BiHf7Si7BO32 in Pmm2, O vacancy by ML-HSE06 (remark: further charges may be stable) → (+/0) defect level above the top of the valence band 1.55 eV
orthorhombic GeLa2Mn9 in No. 65, (110) facet by an ML model of the study of adsorption in HSE06 (starting from r2SCAN's structures) → HSE06 adsorption energy of OH -1.80 eV
rhombohedral Ni4Zn in No. 166, (11-20) facet by ML-r²SCAN → work function 4.69 eV
AgInSe2(101) deposited on TiS2(0001) by ML-r2SCAN+rVV10 with HSE06 band edges → hole barrier from AgInSe2 into TiS2 -0.10 eV
Be4GeSi in Cmmm, (021) surface by ML-r²SCAN → surface energy γ 0.67 J m⁻²
hexagonal AsB3PSb3Se12 in No. 194, (21-30) facet by ML-r²SCAN → ionisation energy 5.36 eV
monoclinic Ca4Se5Sr in No. 12 by ML-r2SCAN+rVV10 → hole effective mass mp* 0.78 m0
monoclinic Au2NiO4Zr in No. 12 by ML-r2SCAN+U → hole effective mass mp* 0.84 m0
RuAl(110) bonded to HfGeO4(001) by ML-r2SCAN+rVV10 (remark: this method failed a lab check) → interfacial cleavage energy 1.48 J m⁻²
monoclinic In2La3O16WY3 in No. 11, at 300 K by ML-r²SCAN → κ_lat without phonon-isotope scattering 2.55 W/m-K
Ta–Se glass (44 at.% Ta and 56 at.% Se) by ML-r²SCAN (remark: a learned potential made the glass) → static relative permittivity εr 17.6
Al–P–N glass (34 at.% Al, 43 at.% P and 23 at.% N, ρ = 2.009 g/cm³) by ML-r2SCAN+rVV10 (remark: a learned potential made the glass) → elastic modulus 107 GPa
amorphous La58Bi34Hf8 oxide by ML-r2SCAN+rVV10 (remark: a learned potential made the glass) → elastic modulus 63 GPa
monoclinic F5RhTl2 in No. 15, (11-2) facet, from the bulk band edges by ML-r²SCAN → ionisation energy 5.81 eV
Pd2B(101)/trigonal Si3N4(10-10) Schottky contact by ML-r2SCAN+rVV10 with HSE06 band edges (remark: this method failed a lab check) → Schottky barrier Φn 4.47 eV
Fe(110)/1L BiOCl contact by ML-r2SCAN+rVV10 with HSE06 band edges (remark: this method failed a lab check) → Schottky barrier Φn -0.40 eV
ScPt3 on a GaP(110) substrate by ML-r²SCAN → interface energy per unit area 0.48 J m⁻²
monoclinic O3Sc2 in No. 12, scandium-site manganese (Mn_Sc) by ML-HSE06 (remark: further charges may be stable) → (0/−) defect level above the top of the valence band 2.92 eV
monoclinic K2O11Zr5 in No. 12, neutral missing oxygen atom (v_O), O-rich by ML-r2SCAN+U → formation energy 6.37 eV
GaN channel with a LaErO3 dielectric by ML-r2SCAN with hybrid band edges (remark: a learned potential made the glass; this method failed a lab check; 4f levels left out) → electron injection barrier 1.58 eV
rhombohedral CdInSbTe in No. 160, tellurium-site nitrogen (N_Te), in the growth that favours it most by ML-r2SCAN+rVV10 with HSE06 band edges (remark: further charges may be stable) → formation energy with the Fermi level at midgap 2.42 eV
orthorhombic CaF2 in No. 29, (001) facet by ML-r2SCAN+rVV10 → surface energy γ 0.86 J m⁻²
LaThTiVO8 in C2 by ML-r²SCAN → r2SCAN-calculated ε_inf 4.66
InxAl1−xP (x = 0.3125)/AlxGa1−xAs (x = 0.875) heterostructure, coherently strained to (001)-oriented GaAs by ML-HSE06 + spin-orbit coupling (remark: this method failed a lab check) → electron barrier from In0.3125Al0.6875P into Al0.875Ga0.125As 0.21 eV